Estimates, from a fitted model

Columns: ML-estimated heat of formation [eV atom⁻¹]; ML-estimated melting point T_m [kelvin]; ML-estimated atomic volume [Å³]
cesium gold chloride (CsAuCl4) -1.09, 558, 31
InTeF -1.39, 956, 24